Approximate values from a learned model (not first-principles results)

formula	space group	system	theory	result
PtAgAsS<sub>2</sub>	No. 36	-	ML-DFT-HSE06	electronic permittivity 12.8
La3Cu3P4	R-3m	(10-14) surface	ML-DFT-r2SCAN	work function 3.33 eV